SnO$_2$(101)/TiAl(101) interface by ML-r2SCAN+rVV10 with HSE06 band edges => n-type SBH -0.4 eV
amorphous W73Pd20B7 by ML-r²SCAN (remark: a learned potential made the glass; the modulus is about 15% above a fully relaxed glass's) => modulus of elasticity 195 GPa
GeS monolayer contacted by PdBi$_2$ by ML-r2SCAN+rVV10 with HSE06 band edges (remark: this method failed a lab check) => n-type SBH 0.8 eV
a-GeSbTe (atomic ratio Ge:Sb:Te = 29:9:62) by ML-r2SCAN with HSE06's shift (remark: a learned potential made the glass; this method failed a lab check) => estimated optical band gap E$_g$ from the Tauc plot 0.5 eV
HgBeSe$_2$ (P3m1, no. 156), calculated at 300 K by ML-r2SCAN+rVV10 => κ$_{lat}$ without phonon-isotope scattering 2.2 W/mK
RaGeTeO$_6$ (P$\bar{6}$c2, no. 188) by ML-r2SCAN+rVV10 => incompressibility 111 GPa
Fm-3m NiSi2(111) on R-3 CaSnO3(0001) by ML-r2SCAN+rVV10 with HSE06 band edges (remark: this method failed a lab check) => n-type SBH 1.2 eV
ScSi metallic glass (atomic ratio Sc:Si = 71:29) by ML-r²SCAN (remark: a learned potential made the glass; the modulus is about 15% above a fully relaxed glass's) => modulus of elasticity 85 GPa
HfRh$_3$ (Pm$\bar{3}$m, no. 221) by ML-r²SCAN => estimated bandgap 0.0 eV
a-Al–Hf–Ba–O (28 at.% Al, 6 at.% Hf, 6 at.% Ba and 60 at.% O) by ML-r2SCAN with HSE06's shift (remark: a learned potential made the glass; this method failed a lab check) => estimated optical band gap E$_g$ from the Tauc plot 5.8 eV
tetragonal CuAlS$_2$(101) deposited on rhombohedral RbSmO$_2$(0001) by ML-r2SCAN+rVV10 with HSE06 band edges (remark: 4f levels left out) => barrier height for holes going from the film to the substrate -2.1 eV
ZrNCl monolayer contacted by Ti(0001) by ML-r2SCAN+rVV10 with HSE06 band edges (remark: this method failed a lab check) => n-type SBH -0.2 eV
ZnCu$_4$Pd$_3$Au$_6$ (P6$_3$/m, no. 176) by ML-r²SCAN => ħω_p 5.9 eV
a-P–Ta–Ge–O (20.6 at.% P, 4.9 at.% Ta, 3.5 at.% Ge and 70.9 at.% O) by ML-r2SCAN with HSE06's shift (remark: a learned potential made the glass; this method failed a lab check) => estimated optical band gap E$_g$ from the Tauc plot 5.2 eV
Zr$_3$OF (R$\bar{3}$, no. 148), (10$\bar{1}$4)-oriented surface by ML-r²SCAN => E$_{surf}$ 1.4 J/m²
RbLuZnWO6 (P21) by ML-HSE (remark: without LO-TO splitting) => top zone-centre optical mode 890 cm⁻¹